{"formula": "Ta3Ir4Zn", "sg": "Pmmm", "xc": "ML-r²SCAN", "imaginary part of the dielectric constant due to interband transitions at 5 eV": 13.5}
{"formula": "Ti4MoSe4", "sg": "I4/m, No. 87", "xc": "ML-r²SCAN", "imaginary part of the dielectric constant due to interband transitions at 5 eV": 7.71}
{"formula": "Sc2SbPt3", "sg": "P63/mmc, No. 194", "xc": "ML-r²SCAN", "imaginary part of the dielectric constant due to interband transitions at 5 eV": 8.5}
{"formula": "MgRuGa", "sg": "I4mm, No. 107", "xc": "ML-r²SCAN", "imaginary part of the dielectric constant due to interband transitions at 5 eV": 10.3}